W2PoO8 (Fd-3m), interstitial H by an ML model of the study of a defect (r²SCAN, against HSE06's band edges) (remark: further charges may be stable) → E_f(defect) at EF = (EV + EC)/2 for the most favorable chemical potentials 0.01 eV
intermetallic BaMg2Ag4Zn (R-3m, #166) by ML-r2SCAN meta-GGA → formation energy from the elements -0.15 eV/atom
H24N14 (C2/m, #12), (001) facet by ML-r²SCAN+rVV10 → ionization energy 4.00 eV
AgCd2GaS4 (C2), In on Cd's site by ML-DD-RSH-CAM (remark: further charges may be stable) → ε(+/0) − Ev 2.58 eV